Estimates, from a fitted model

For each compound: ML-estimated elastic stiffness constant C12 [gigapascals]; ML-estimated bulk modulus [GPa]; ML-estimated thermal conductivity [W/(cm K)]; ML-estimated volume per atom V₀ [Å³ per atom]; ML-estimated elastic modulus E [gigapascals]
BaBrCl: 19.2, 31.6, 0.0105, 31.3, 36.4
cobalt germanide Co<sub>3</sub>Ge<sub>2</sub>: 113, 173, 0.091, 12.50, 201
P<sub>2</sub>FeGa: 72, 100, 0.152, 16.53, 139
Co-Ni compound Co<sub>2</sub>Ni: 155, 191, 1.31, 10.99, 219
Ba-Co compound BaCo: 11.9, 20.3, 0.0207, 33.7, 20.9
Ti-Nb-Al-V compound Ti<sub>0.852</sub>Nb<sub>0.225</sub>Al<sub>0.916</sub>V<sub>0.007</sub>: 87, 119, 0.175, 16.55, 187
AlN<sub>0.8</sub>B<sub>0.2</sub>: 118, 173, 0.274, 10.63, 268
C<sub>0.99</sub>Ni<sub>0.01</sub>: 129, 377, 9.9, 6.14, 944
TmTbNi0.93Si2.93: 74, 105, 0.145, 18.12, 166
Be<sub>5</sub>GeY<sub>2</sub>: 43.4, 96, 0.173, 14.23, 195
GaPSe<sub>4</sub>: 5.0, 25.0, 0.0203, 26.3, 34.6
Zn0.666Cr0.074Fe0.18Mg0.08Al1.99O4: 170, 212, 0.072, 9.59, 267
TmAlCo: 57, 95, 0.126, 17.50, 118
Fe-Ni compound Fe<sub>0.43</sub>Ni<sub>0.57</sub>: 134, 173, 0.94, 11.50, 190
LiB<sub>2</sub>BrCl<sub>6</sub>: 5.1, 9.4, 0.0091, 24.4, 12.5
Ge<sub>4</sub>Sc<sub>17</sub>: 48.2, 70, 0.0340, 22.3, 104